Predictions of a model fitted to DFT (not calculations)

compound  space group  case  theory  ionization energy [eV]
Lu$_{2}$Mg$_{2}$Be$_{3}$TeSe$_{7}$  I4$_{1}$/amd  (103) surface  ML-r2SCAN+rVV10  5.5
Cs$_{4}$Cr$_{2}$Si$_{2}$Ni$_{4}$O$_{15}$  P2$_{1}$/c  (10-1) surface  ML-r2SCAN+U  3.7
Ca$_{4}$TiAs$_{4}$ (calcium titanium arsenide)  P-43n  (110) surface  ML-DFT-r2SCAN  3.4
BaY$_{2}$TiO$_{6}$ (barium yttrium titanium oxide)  Cmcm  (130) surface  ML-DFT-r2SCAN  5.1